In(101) (I4/mmm)/CuBSe2(110) (I-42d) interface by ML-r2SCAN+rVV10 with HSE06 band edges (remark: this method failed a lab check) => Schottky barrier Φn 1.4 eV
CaSn5O11 (P21/c), interstitial O by ML-DD-RSH-CAM (remark: further charges may be stable) => (+/0) donor level above the valence band 2.2 eV
F-43m TiNiSn(110) on R-3c RhF3(11-20) by ML-r2SCAN+rVV10 (remark: this method failed a lab check) => work of separation 3.8 J m-2
BeSnP2 (I-42d) by ML-HSEsol => formation energy per atom -0.3 eV atom⁻¹
SrPt2As2 (P21/c), (30-2) surface by ML-RPBE => adsorption energy of OOH calculated with the RPBE functional 2.8 eV
Pt3NiZn6Ca2Sr (Amm2, No. 38) by ML-r2SCAN => resistivity ρ at 300 K 22 uOhm cm
hafnium aluminum silicide HfAl3Si (P4_2/nmc, No. 137) by ML-r2SCAN => estimated band gap 0.0 eV
calcium yttrium oxide Ca3Y4O9 (R32, No. 155) by ML-r2SCAN (remark: without LO-TO splitting) => top zone-centre optical mode 644 cm-1
copper lithium oxide Cu2Li2O5 (C222, No. 21) by ML-r2SCAN => formation energy per atom -1.0 eV atom⁻¹
copper magnesium vanadium oxide CuMgVO4 (Cmcm, No. 63), Mg-site Al by ML-HSE06 (remark: further charges may be stable) => (+/0) donor level above the valence band 1.6 eV
TiVGa6 (P4/mmm), (110) surface by ML-r2SCAN+rVV10 => work function Φ 4.2 eV
Eu5In3O (I4/mcm), (102) surface by ML-r2SCAN => work function Φ 2.9 eV
RuZnTeO6 (P312, No. 149) by ML-r2SCAN => r2SCAN high-frequency relative permittivity 6.6
film of CaF2(110) (Fm-3m) on SrHfO3(101) (Pnma) by ML-r2SCAN+rVV10 with HSE06 band edges => valence band lineup (film measured from the substrate) -2.9 eV
calcium actinium neodymium oxide Ca16Ac7NdO24 (P-1, No. 2) by ML-PBEsol => resistivity ρ at 300 K 36 uOhm cm
Au2Pd11Hg2In4Mg (R3m, No. 160) by ML-r2SCAN => K0 138 GPa